Estimates, from a fitted model

compound | ML-estimated band gap [eV]
ZnSiAg2Te4 | 1.60
Co0.06OZn0.94 | 3.32
NaTaS2O7 | 4.24
HgNa2Se2 | 1.78
Li4.58Fe0.42TeO6 | 3.05
K6CuTe2O10 | 2.46
LaMg2H7Pd0.5Li0.5 | 2.17
V3Si0.2Te3.8 | 0.21